ML estimates for possibly hypothetical materials

[ML-r2SCAN shifted to the HSE06 gap] CdLa₂GeO₆ (R-3): static electronic birefringence = 0.05
[ML-r2SCAN shifted to the HSE06 gap] BeZnSe₄C₄N₄ (I-4): static electronic birefringence = 0.16
[ML-r2SCAN shifted to the HSE06 gap] AuKH₃ (I4/mmm): static electronic birefringence = 0.5
[ML-r2SCAN shifted to the HSE06 gap] ZnCaRb₂F₆ (P4/mmm): static electronic birefringence = 0.0019
[ML-r2SCAN+U shifted to the HSE06 gap] Cs7EuFe6O2(PO4)8 (P-1): static electronic birefringence = 0.04
[ML-r2SCAN+U shifted to the HSE06 gap] CrCo₃O₈ (Cc): static electronic birefringence = 0.4
[ML-r2SCAN+U shifted to the HSE06 gap] Ti₂GaSc₃O₁₀ (P2₁): static electronic birefringence = 0.06
[ML-r2SCAN shifted to the HSE06 gap] PdNdO₃ (P2₁/m): static electronic birefringence = 0.5